# Surrogate-model predictions

ML-DFT (r2SCAN) run on BiPdSbO6 (space group P312) finished: elastic constant C12 = 139 GPa
ML-DFT (r2SCAN) run on NaSmO2 (space group I41/amd) finished: bulk modulus B = 94 GPa